# Predictions of a model fitted to DFT for real and hypothetical materials (not first-principles results)

formula & space group & method & cohesive energy with SOC [eV per atom] \\
\hline
Rb3BiOs2O8 & P-3m1 & ML-DFT (r2SCAN) & 4.45 \\
Y4Co3Pd & P4/mmm & ML-DFT (r2SCAN) & 4.61 \\